Estimates, from a fitted model

The reference value for the ML-estimated static permittivity of Bi0.69Y0.31VO4 is 22.
Property summary for Ba1.8Ca0.2InNbMo0.02O6.06: ML-estimated static dielectric constant, 29.9.
# room-temperature ML-estimated static permittivity for Mn2BO5
value = '13'